CaSc7Zn2Ag4Rh2 (space group P-4m2, tetragonal) by ML-r²SCAN → lowest plasma frequency 2.9 eV
BeSe(110)/V2O5(001) stack by ML-r2SCAN+rVV10 with HSE06 band edges → conduction offset (film less substrate) 2.8 eV
FrCu3NiO6 (space group Pna2_1, orthorhombic) by ML-r²SCAN → widest phonon gap 28 cm-1
Sr2Cu3P4 (space group Ibam) by ML-r²SCAN → least unscreened plasma energy over polarisations 2.8 eV
Y2ZnAl3Ga4 (space group P-4m2, tetragonal) by ML-r²SCAN → resistivity times mean free path 18 ×10⁻¹⁶ Ω m²
Ba6InSb7Pd4 (space group Imm2) by ML-r2SCAN+rVV10 → colour CIELAB (L*) 70
Ca2Zn2Ag3Ge3 (space group P4/mmm, tetragonal) by ML-r²SCAN → formation energy with spin-orbit coupling -0.3 eV/atom
BaNi2As2 (space group I4/mmm, tetragonal) by ML-r2SCAN+rVV10 → states at Fermi level 0.7 per eV per atom
ordered Hf0.75Ti0.25Te2 (space group R-3m, rhombohedral) by ML-r2SCAN+rVV10 → formation energy with spin-orbit coupling -0.9 eV/atom
BeIn4Ni3Sb4 (space group Pmc2_1, orthorhombic), neutral V_In center, indium-rich environment by ML-r²SCAN → unrelaxed formation energy 1.1 eV
BaF2(111)/GaAs(111)B by ML-r2SCAN+rVV10 → interface dipole -1.2 eV
RbCa2PWO8 (space group P2_1/c, monoclinic) by ML-r2SCAN with spin–orbit coupling → valence spin splitting coefficient α 0.000 eV Å
YCu3Pd4O12 (space group Im-3) by ML-r2SCAN+U → wavelength (dip in reflectance) 524 nm
Ce2V4CrC5N2 (space group Immm, orthorhombic) by ML-r²SCAN → hydrostatic bulk modulus 215 GPa
Cs4PbF6 (space group R-3c, rhombohedral) by ML-r2SCAN with spin–orbit coupling → r2SCAN gap with the coupling 4.7 eV
ordered ScAs0.25Sb0.75 (space group Cmmm, orthorhombic) by ML-r²SCAN → permittivity at 633 nm (ε2) 14
Zr4MoZn3 (space group I41md) by ML-r²SCAN → sunlight absorbed by an opaque piece 44 %
Ba7Zn3Ge6Ru3Pt3 (space group Pm, monoclinic) by ML-r²SCAN → interband ε2 (0.75 eV) 22
Li2CO3(001)–Cu3Au(111) interface by ML-r2SCAN+rVV10 → spacing 2.6 Å
SrMn2As2(10-10) surface (space group P-3m1, trigonal) by ML-r²SCAN → filled surface states above valence top 0.20 eV
Sr3Pt2Fe4 (space group C2/m, monoclinic) by ML-r²SCAN → lowest plasma frequency 1.2 eV
BaB5O7F3 (space group Cmc2_1, orthorhombic), T = 300 K by ML-r²SCAN → median lifetime (heat carriers) 1.3 ps
Ti24N31 (space group Cmmm, orthorhombic) by ML-r²SCAN → magnetic moment 0.00 μB/atom
CrCuRh6 (space group P4/mmm, tetragonal) by ML-r²SCAN → elastic constant (C33) 343 GPa
Re(10-10) on ThCl4(001), lattice match 2 by ML-r2SCAN+rVV10 with HSE06 band edges (remark: this method failed a lab check) → hole barrier 3.9 eV
InSn5As4 (space group I4/mmm, tetragonal) by ML-r²SCAN → reflectance (450 nm) 78 %
MgAg2Ga4 (space group Pmm2) by ML-r²SCAN → states at Fermi level 0.31 per eV per atom
Ag4Ru4O13 (space group R-3m, rhombohedral) by ML-r²SCAN → cohesive energy 4.3 eV/atom
LaPt5 on Si(001) by ML-r2SCAN with HSE06 band edges (remark: this method failed a lab check) → hole barrier 0.5 eV
Zr2TiNi4P4 (space group Pm, monoclinic) by ML-r²SCAN → elastic constant (C12) 118 GPa
K2CsMnCl6 (space group I4/m, tetragonal) by ML-r2SCAN+U+rVV10 → electron mass (in the ab plane) 6 m_e
KBiTe2 (space group R-3m, rhombohedral), T = 300 K by ML-r2SCAN+rVV10 → lattice thermal conductivity in 100 nm grains 1.3 W/(m K)